Properties predicted by machine learning for materials that may not exist (not calculations):

1. a-Si₀.₅₈Al₀.₃₁Mg₀.₁₁O₁.₇₃₅: ML-r2SCAN meta-GGA (remark: a learned potential made the glass) static dielectric constant 5.49
2. amorphous Al49Si36Zr15 oxide: ML-r2SCAN meta-GGA (remark: a learned potential made the glass) static dielectric constant 7.9
3. a-Si₀.₅₃Hf₀.₄₇O₂: ML-r2SCAN meta-GGA (remark: a learned potential made the glass) static dielectric constant 8.6
4. amorphous As33Al42Se25: ML-r2SCAN meta-GGA (remark: a learned potential made the glass) static dielectric constant 11.7
5. amorphous Si61Al39 oxynitride with 84% N: ML-r2SCAN meta-GGA (remark: a learned potential made the glass) static dielectric constant 9.1
6. amorphous Sn59Si18Ga18Al5 oxide: ML-r2SCAN meta-GGA (remark: a learned potential made the glass) static dielectric constant 11.8
7. a-Te₀.₄₆Sn₀.₃₂Ga₀.₂₂O₁.₈₉: ML-r2SCAN meta-GGA (remark: a learned potential made the glass) static dielectric constant 15.1
8. a-HfTiOxNy (Hf:Ti = 55:45, O:N = 87:13): ML-r2SCAN meta-GGA (remark: a learned potential made the glass) static dielectric constant 24.9
9. a-SiTeOxNy (Si:Te = 78:22, O:N = 39:61): ML-r2SCAN meta-GGA (remark: a learned potential made the glass) static dielectric constant 9.1
10. a-Al₀.₈₂Si₀.₁Hf₀.₀₈O₁.₅₉: ML-r2SCAN meta-GGA (remark: a learned potential made the glass) static dielectric constant 8.9
11. a-B₂₀Mo₅₀N₂₅O₅ (1.897 g/cc): ML-r2SCAN meta-GGA (remark: a learned potential made the glass) static dielectric constant 15.5
12. amorphous Zn47Sb39Ga14 oxide: ML-r2SCAN meta-GGA (remark: a learned potential made the glass) static dielectric constant 14.2
13. a-Si₀.₇₉Y₀.₁₅B₀.₀₆O₁.₈₉₅: ML-r2SCAN meta-GGA (remark: a learned potential made the glass) static dielectric constant 5.36
14. a-Ge₄₀Se₅₄Si₆: ML-r2SCAN meta-GGA (remark: a learned potential made the glass) static dielectric constant 16.6
15. a-Si₀.₅₈C₀.₄₂ (2.631 g/cc): ML-r2SCAN meta-GGA (remark: a learned potential made the glass) static dielectric constant 15.1
16. a-Al₀.₃₈Nb₀.₃₁Hf₀.₃₁O₁.₉₆₅: ML-r2SCAN meta-GGA (remark: a learned potential made the glass) static dielectric constant 15.9
17. a-GeO₂: ML-r2SCAN meta-GGA (remark: a learned potential made the glass) static dielectric constant 5.62
18. amorphous Ti55Ta45 oxide: ML-r2SCAN meta-GGA (remark: a learned potential made the glass) static dielectric constant 24.4
19. a-Ga₈La₄₉Te₄₃: ML-r2SCAN meta-GGA (remark: a learned potential made the glass) static dielectric constant 22.6
20. amorphous Ba36Si34Hf30 oxide: ML-r2SCAN meta-GGA (remark: a learned potential made the glass) static dielectric constant 11.6
21. a-HfLaOxNy (Hf:La = 74:26, O:N = 81:19): ML-r2SCAN meta-GGA (remark: a learned potential made the glass) static dielectric constant 22.6
22. Si₂₁Sn₇₉ metallic glass: ML-r2SCAN meta-GGA (remark: a learned potential made the glass) static dielectric constant 23.2
23. a-In₀.₆₂Pb₀.₃₈O₁.₃₁: ML-r2SCAN meta-GGA (remark: a learned potential made the glass) static dielectric constant 18.0
24. a-SiAlHfZrOxNy (Si:Al:Hf:Zr = 30:30:24:16, O:N = 53:47): ML-r2SCAN meta-GGA (remark: a learned potential made the glass) static dielectric constant 14.5
25. amorphous P54S32Zn14 oxide: ML-r2SCAN meta-GGA (remark: a learned potential made the glass) static dielectric constant 5.73
26. a-TeHfScMgOxNy (Te:Hf:Sc:Mg = 59:21:11:9, O:N = 41:59): ML-r2SCAN meta-GGA (remark: a learned potential made the glass) static dielectric constant 21.1
27. a-Al₀.₄₁Bi₀.₄Hf₀.₁₉O₁.₅₉₅: ML-r2SCAN meta-GGA (remark: a learned potential made the glass) static dielectric constant 17.9
28. a-Sn₀.₄₈Te₀.₃₃W₀.₁₉O₂.₁₉: ML-r2SCAN meta-GGA (remark: a learned potential made the glass) static dielectric constant 15.7
29. a-P₀.₉₆Nb₀.₀₄O₂.₅: ML-r2SCAN meta-GGA (remark: a learned potential made the glass) static dielectric constant 5.98
30. amorphous Zn71N21Zr8 oxide: ML-r2SCAN meta-GGA (remark: a learned potential made the glass) static dielectric constant 13.6
31. amorphous Nb40Ta39Zr13La8 oxide: ML-r2SCAN meta-GGA (remark: a learned potential made the glass) static dielectric constant 21.1
32. amorphous Ag80Si20 oxide: ML-r2SCAN meta-GGA (remark: a learned potential made the glass) static dielectric constant 14.3